Surrogate-model predictions

| Compound | Symmetry | System | Method | Result |
|---|---|---|---|---|
| monoclinic hafnium dioxide | - | V_O-mediated Te_O diffusion, q=+2 | estimated r2SCAN | migration barrier 2.95 eV |
| 4H-silicon carbide | - | N–As defect pair (NSi–AsSi) | ML-HSE06 | pair binding energy (n-type limit, EF = Ec, positive if bound) 0.89 eV |
| monoclinic zirconium oxide | - | Mn–Fe defect pair (Mnᵢ–Feᵢ) | estimated HSE06 | pair binding energy ((Feᵢ-Mnᵢ)[1-] formed from Feᵢ[0] + Mnᵢ[1-], positive if bound) 0.49 eV |
| θ-Al2O3 | C2/m | Cu on Al's site next to Nb on Al's site | estimated HSE06 | pair binding energy (neutral defects, positive if bound) 4.62 eV |